Machine-learning estimates, not calculations

At the surrogate HSE06 hybrid DFT level, substitutional P on the O site adjacent to a native O interstitial in alpha-quartz silicon(IV) oxide shows an E_bind (neutral pair from neutral constituents, positive if bound) of 4.23 eV.

According to estimated HSE06 hybrid DFT, substitutional Na on the In site adjacent to substitutional Zr on the Ga site in monoclinic InGaZnO₄ (indium gallium zinc oxide) [P2/m] (atomically ordered alloy) has an E_bind (Fermi energy at the valence band edge, positive if bound) of 0.08 eV.